# Neural-network predictions for known or invented materials (not first-principles results)

rhombohedral CaIn3Pd6Au (R3) was studied in ML-DFT (r2SCAN), where its colour CIELAB (L*) equals 80. Within ML-hybrid DFT (HSE06), orthorhombic CsBaOsTeO7 (Imma) is found to have a net magnetic moment of 0.00 μB/atom. BaS(100)/ZrAl3(001) was studied in ML-r²SCAN+rVV10, where its shortest distance across equals 2.6 Å. Within ML-r²SCAN+rVV10, orthorhombic Tl2PtS2 (Pbam) is found to have an elastic constant (C44) of 14 GPa. Within ML-DFT (r2SCAN), monoclinic YPd4Sb2 (Cm) is found to have an interband ε2 (0.75 eV) of 45. Within ML-r²SCAN+rVV10 with HSE06 band edges, NiAl(110)/KDyS2(10-11) (remark: this method failed a lab check; 4f levels left out) is found to have a hole barrier of 2.1 eV. orthorhombic Ni7As3 (Pmm2) was studied in ML-DFT (r2SCAN), where its elastic constant (C11) equals 254 GPa. orthorhombic CaYNaTe2S (Cmcm) was studied in ML-DFT (r2SCAN), where its longitudinal sound speed equals 4.1 km/s.